Estimates for ideal, clean interfaces

At the estimated r2SCAN+rVV10 level, Sc (0001) on a wolframite-type MgWO4 (010) substrate (remark: this method failed a lab check: a work of adhesion's change between two substrates) shows an interface separation energy of 2.79 J m-2.
According to estimated r2SCAN+rVV10, P-6m2 WC(11-20) on P213 PdGa(110) has a work of separation per unit area of 3.5 J m-2.